film of Ni₃Si on O-terminated diamond(001) by ML-r²SCAN with HSE06 band edges (remark: this method failed a lab check) => electron barrier 3.31 eV
film of TaPt₂ on InGaP₂(001) by ML-r²SCAN with HSE06 band edges (remark: this method failed a lab check) => electron barrier 0.82 eV